{"compound": "bismuth scandate/Ba0.5Sr0.5Sn0.5Ti0.5O3, strained to BaSnO3 (001)", "method": "an ML model of a dielectric-dependent hybrid + spin-orbit coupling", "remark": "this method failed a lab check", "conduction band offset ΔE_c (positive if lower in BiScO3) [eV]": 0.5}
{"compound": "BL ScI3 (SG #12)", "method": "ML-r2SCAN+rVV10", "remark": "this method failed a lab check", "work of adhesion [J/m2]": 0.19}